# Output of a DFT surrogate for known or invented materials

Li2MgAlF7 [Imma]
functional: ML-r²SCAN shifted to the HSE06 gap
refractive-index anisotropy at 589 nm: 0.0037